Estimates from a network trained on simulations for materials that may not exist (not calculations):

ML-r2SCAN with hybrid band edges predicts that the Ge–amorphous Ba0.2Zn0.8O interface (remark: a learned potential made the glass; this method failed a lab check) has a conduction band offset (Zn0.8Ba0.2O1 relative to Ge) of 0.6 eV.